This document contains no calculations or measurements, only machine-learned estimates of what each named method would give. Some random noise has been added.

The table lists the ML-HSE06 defect binding energy (pair and separate parts all uncharged, positive means bound) for a defect pair in LaAlO3 (R-3c) with S substituting for O next to substitutional Bi on the O site as 0.4 eV.
The binding energy (energy released when two neutral defects form a neutral pair) obtained with ML-HSE06 for the Ni adatom and Si occupying one S site in adjacent positions in the monolayer WS2 lattice is 2.5 eV.
The table lists the ML-HSE06 pair binding energy for the Br_O substitutional defect as a nearest neighbour of an interstitial Pt atom in β-Ga2O3 (remark: all defects neutral) as about -0.7 eV.
The predicted defect-pair binding energy for the first-neighbour pair formed by the Co_i defect and one Si atom in place of a host Y atom in bixbyite Y2O3 (remark: all defects neutral), using ML-HSE06, is 2.1 eV.
The ML-HSE06 prediction for the defect-pair binding energy of a single Ru interstitial in the first coordination shell of one Ti atom in place of a host N atom in Si2N2O (Cmc21) (remark: all defects neutral) is 6.60 eV.
For interstitial Li and Ta at an interstitial site in adjacent positions in the rutile GeO2 lattice (remark: all defects neutral), we find the ML-HSE06 defect-defect binding energy to be about 0.3 eV.
The ML-HSE06 functional places the neutral-pair binding energy (positive when the pair is more stable than its separate neutral parts) for Y substituting for In paired with the In vacancy at nearest-neighbour distance in In0.5Ga0.5As, with In and Ga in alternate (001) planes (the real alloy is mostly random) at 0.0 eV.
Entry for the 1NN complex of Zr at a site normally held by Al with Pd at an interstitial site in θ-Al2O3: ML-HSE06 association energy (energy released on pairing, with all species neutral) = 1.7 eV.
For an extra Ru atom between lattice sites immediately neighbouring an interstitial Ru atom in bulk 2H-MoS2 (remark: all defects neutral), we find the ML-HSE06 pairwise binding energy to be 1.22 eV.
Note that the ML-HSE06 pairwise binding energy for an extra Mo atom between lattice sites immediately neighbouring an interstitial Sc atom in zinc-blende BAs (remark: all defects neutral) is 1.39 eV.
Note that the ML-HSE06 pairwise binding energy for a defect pair in polar orthorhombic HfO2 with Se at a site normally held by O next to the N_O substitutional defect (remark: all defects neutral) is about 0.53 eV.
The ML-HSE06 functional places the binding energy (separated minus paired, all defects neutral) for the P_S substitutional defect next to Sr on the Zn sublattice in ZnS at 0.49 eV.
ML-HSE06 defect binding energy (pair and separate parts all uncharged, positive means bound) for a single Au interstitial paired with a single Au atom replacing C at nearest-neighbour distance in diamond: 1.5 eV.
For the neutral complex binding energy of a single Re atom replacing Hf directly beside an interstitial Mn atom in HfO2 (P21/c), ML-HSE06 yields about 5.55 eV.
